Formula & Space group & System & Theory & Remark & Result \\
\hline
TiNi(100) surface & P4/nmm & - & ML-DFT-r2SCAN & - & WF 3.77 eV \\
WPt2Al & P63/mmc & neutral Pt vacancy, Pt-rich & ML-DFT-r2SCAN & - & defect formation enthalpy ΔH$_f$ 2.15 eV \\
ZrC(210) surface & Fm$\bar{3}$m & - & an ML model of the study of adsorption in HSE06 (starting from r2SCAN's structures) & - & E$_{ads}$(N) from HSE06 -0.63 eV \\
La$_2$Zn$_2$Ni$_4$Ir & P$\bar{1}$ & - & ML-DFT-r2SCAN & - & bulk modulus 113 GPa \\
amorphous La-W-Al-Y-O (cation ratio La:W:Al:Y = 42:25:22:11) & - & - & ML-DFT-r2SCAN & a learned potential made the glass & static k value 17.2 \\
amorphous nickel-hafnium-phosphorus (50 at.% Ni, 6 at.% Hf and 44 at.% P) & - & - & ML-DFT-r2SCAN & a learned potential made the glass & energy of formation from the elements -0.42 eV/atom \\
1L-WSi$_2$N$_4$/IrO$_2$(110) & - & - & ML-r2SCAN+rVV10 with HSE06 band edges & this method failed a lab check & n-type Schottky barrier 2.16 eV \\
MnZnSi(100) surface & C2/m & - & ML-DFT-r2SCAN & - & WF 4.29 eV \\
La$_9$Sc$_3$Se$_{10}$S$_5$O$_3$ & P$\bar{1}$ & - & ML-DFT-r2SCAN & - & static dielectric constant 21.5 \\
ZnInBiO$_4$ & Cmcm & point defect $\mathrm{In_{Zn}}$, growth conditions giving the lowest defect formation energy & ML-r2SCAN with HSE06 band edges & further charges may be stable & E$_{form}$ (E$_F$ at midgap) 0.04 eV \\
BiN(10$\bar{1}$0) surface & P6$_3$mc & from the bulk band edges & ML-DFT-r2SCAN & - & ionization potential (IP) 4.15 eV \\
amorphous zirconium-magnesium-indium (54 at.% Zr, 26 at.% Mg and 20 at.% In) & - & - & ML-r2SCAN+rVV10 & a learned potential made the glass & elastic modulus 70 GPa \\
HfPtGa & P$\bar{6}$2c & one platinum and one hafnium atom with their lattice sites swapped, charge: 0 & ML-DFT-r2SCAN & - & site-exchange energy for two neighboring atoms 2.84 eV \\
MgO(110) surface & - & from the bulk band edges & ML-DFT-HSE06 & - & ionization potential (IP) 6.30 eV \\
Y$_3$ScO$_6$ & R$\bar{3}$ & point defect $\mathrm{Ga_{Sc}}$ & an ML model of the study of a defect (r2SCAN, against HSE06's band edges, with one trapped carrier's self-interaction removed) & further charges may be stable & formation energy of the defect with the Fermi level at mid-gap, under growth conditions that favour it 0.27 eV \\
ordered Ga$_{0.25}$Al$_{0.75}$N & Pm & point defect $\mathrm{O_{N}}$ & ML-DFT-HSE06 & further charges may be stable & donor level (+/0) above E$_v$ 4.68 eV \\
amorphous Si$_{31.7}$B$_6$O$_{41.7}$N$_{20.5}$ & - & - & ML-r2SCAN+rVV10 & a learned potential made the glass & elastic modulus 107 GPa \\
Y5CoBi2 & Pnma & (111) surface & an ML model of the study of adsorption in HSE06 (starting from r2SCAN's structures) & - & E$_{ads}$(H) from HSE06 -1.20 eV \\
cubic ZnS(110) covered by cubic CaS(100) & - & - & ML-r2SCAN+rVV10 with HSE06 band edges & - & band offset VBM(CaS) − VBM(ZnS) 0.08 eV \\
Al2SbP & I-42d & Mg on Al's site & an ML model of the study of a defect (r2SCAN+rVV10, against HSE06's band edges) & further charges may be stable & formation energy of the defect with the Fermi level at mid-gap, under growth conditions that favour it 0.72 eV \\
Ta2N & P-31m & (10-11) surface & ML-DFT-PBEsol & - & WF 3.56 eV \\
La$_2$Co(011) surface & Cmcm & - & ML-DFT-r2SCAN & - & WF 2.62 eV \\
V5P & P4/mmm & - & ML-DFT-r2SCAN & - & bulk modulus 193 GPa \\
Sn3Cu on amorphous SiO2 & - & - & ML-DFT-r2SCAN & a learned potential made the glass; this method failed a lab check & effective metal work function 4.21 eV \\